Machine-learning estimates, not calculations

Calculations on hexagonal Zr$_5$Si$_3$(10$\bar{1}$0) covered by cubic Mo$_3$Ga(110) with ML-r²SCAN+rVV10 yield an interfacial work of separation of 4.59 J/m2.
Calculations on tetragonal ZnGa$_2$Te$_4$(100) covered by hexagonal VP(10$\bar{1}$0) with ML-r²SCAN+rVV10 (remark: this method failed a lab check: work of separation) yield an interfacial work of separation of 0.73 J/m2.